Learned estimates of DFT results for possibly hypothetical materials.

Formula; Symmetry; System; Method; Remark; Result
Ga4HgP4Se; R3m; Cr-on-Ga substitution; ML-r²SCAN with HSE06 band edges; further charges may be stable; (0/-) level relative to the valence band maximum 0.91 eV
Mo3RhO12; P1; Rh_Mo + Mo_Rh antisite pair, charge: 0; ML-r²SCAN+U; -; total energy change on exchanging the positions of two nearby atoms 1.29 eV
Mo2WN3; C2/m; (11-1) surface; ML-r²SCAN; -; work function Φ 4.38 eV
Zr4Al2SiSnPC3; I-4m2; -; ML-r²SCAN; -; ω_p 3.66 eV
amorphous Li85Hf15 oxide; -; -; ML-r²SCAN with HSE06's shift; "a learned potential made the glass; this method failed a lab check"; predicted Tauc band gap 5.31 eV
Mn2SrF6; P-3m1; -; ML-r²SCAN+U; -; modulus of elasticity in shear 25.6 GPa
amorphous Ti72Al28 oxide; -; -; ML-r²SCAN+rVV10; a learned potential made the glass; E 135 GPa
CaMgB14; Imma; (101) surface, from the bulk band edges; ML-HSE; -; VBM depth below vacuum 5.20 eV
LiFe2GeBiSe6; P4/mbm; -; ML-r²SCAN; -; predicted E_gap 0.48 eV
Sn2Ag2Sr; I4/mmm; (101) surface; ML-GGA-PBEsol; -; work function Φ 3.15 eV
ZnxMg1−xS (x = 0.25)/Si0.4375Ge0.53125Sn0.03125 interface, coherently strained to (110)-oriented Zn0.6875Cd0.3125S; -; -; ML-HSE06 + spin-orbit coupling; this method failed a lab check; conduction band offset of the second layer with respect to the first layer -0.50 eV
FeB4/AlN(0001) contact; -; -; ML-r²SCAN with HSE06 band edges; this method failed a lab check; n-type SBH 2.44 eV